# ML estimates for known or invented materials (not calculations)

Compound, Symmetry, Case, Theory, Remark, Result
Ta, #229, Sn at infinite dilution, ML-DFT (r2SCAN), -, enthalpy of dissolution of the solute from its elemental form -0.36 eV
Ra4BaO5, I4/mmm, interstitial Ra, ML-hybrid DFT (HSE06), further charges may be stable, trap level Et − Ev (+/0) 3.02 eV
In₂Al₂TeSe₃, #5, -, ML-DFT (r2SCAN), -, static εr 15.9
Gd₂Ge₃O₉, #193, -, ML-DFT (r2SCAN), -, G 51 GPa
Bi₂Te₃ monolayer supported on Td-WTe₂, -, -, ML-r2SCAN+rVV10 with HSE06 band edges, this method failed a lab check, Ec − EF at the interface -0.25 eV
Pt2Ge on β-Ga2O3(-201), -, -, ML-r2SCAN with HSE06 band edges, this method failed a lab check, Ec − EF at the interface 0.85 eV
BaNiO2, Cmcm, Se on O's site, ML-hybrid DFT (HSE06), further charges may be stable, trap level Et − Ev (0/−) 2.12 eV
"glassy lanthanum-antimony-selenium-sulfur (13 at.% La, 16 at.% Sb, 25 at.% Se and 46 at.% S)", -, -, ML-r2SCAN+rVV10, a learned potential made the glass, density ρ 4.35 g cm⁻³
TbAsO₄(100) on Ba₃P₂O₈(0001), -, -, ML-r2SCAN+rVV10, this method failed a lab check, work of separation W_sep 0.48 J m-2
francium silver scandium chloride (FrAgScCl₅), #15, -, ML-hybrid DFT (HSE06), -, predicted band gap Eg 4.16 eV
Y7InO12, C2/c, -, ML-hybrid DFT (HSE06), -, high-frequency dielectric constant 3.62
Ca₂Sr₁₃Ge₃Br₁₈, #12, at 300 K, ML-r2SCAN+rVV10, -, phonon thermal conductivity of the isotopically pure crystal 0.84 W m-1 K-1
intermetallic RuFe₃Rh₄, #123, -, ML-DFT (r2SCAN), -, Drude plasma frequency 4.01 eV
"InGaAs (In fraction 0.9375)/Al₀.₅Ga₀.₅As₀.₅₆₂₅Sb₀.₄₃₇₅ heterojunction, pseudomorphic on InP(001)", -, -, ML-HSE06 + SOC, this method failed a lab check, CBO (Al₀.₅Ga₀.₅As₀.₅₆₂₅Sb₀.₄₃₇₅ − In₀.₉₃₇₅Ga₀.₀₆₂₅As) 1.10 eV
"AlSb/Al₀.₁₂₅Ga₀.₈₇₅As₀.₃₇₅Sb₀.₆₂₅ heterojunction, pseudomorphic on In₀.₈₇₅Al₀.₁₂₅As(001)", -, -, ML-HSE06 + SOC, this method failed a lab check, CBO (Al₀.₁₂₅Ga₀.₈₇₅As₀.₃₇₅Sb₀.₆₂₅ − AlSb) -0.54 eV
intermetallic RuZn₂Al, #71, (011) face, ML-DFT (r2SCAN), -, surface energy γ 1.57 J m-2
La5Si3 on GaN(000-1), -, -, ML-r2SCAN with HSE06 band edges, this method failed a lab check, Ec − EF at the interface 0.96 eV
Er₄SeS₃O₂, #14, "neutral V(Er), Er-rich", ML-DFT (r2SCAN), -, defect formation enthalpy ΔHf 9.42 eV
Cr, #229, Pd at infinite dilution, ML-DFT (r2SCAN), -, enthalpy of dissolution of the solute from its elemental form 0.51 eV
glassy Al-Mg-Hf-Y-O (cation ratio Al:Mg:Hf:Y = 44:33:14:9), -, -, ML-r2SCAN+rVV10, a learned potential made the glass, formation energy -3.30 eV/atom
ZrTaIr2SnSb, P-4m2, -, ML-DFT (r2SCAN), -, K0 180 GPa
amorphous Y0.9Si0.1O1.55 on Si3Ge, -, -, ML-r2SCAN with hybrid band edges, a learned potential made the glass; this method failed a lab check, "conduction band offset (CBO, barrier for electrons) 2.05 eV"
RaBaSb₄O₁₂, #63, -, "ML-r2SCAN, quasi-harmonic to first order", -, r²SCAN orientation-averaged coefficient of linear thermal expansion at 300 K 5.9 ppm/°C
strontium zirconium fluoride (SrZrF₆), #67, Fᵢ, ML-hybrid DFT (HSE06), further charges may be stable, trap level Et − Ev (+/0) 0.92 eV